It is well established that the ML-estimated band gap of SnPbSe3 is 0.77 eV.
The material of interest, Cd2CuTe2Cl2, has an ML-estimated band gap of 1.35 eV.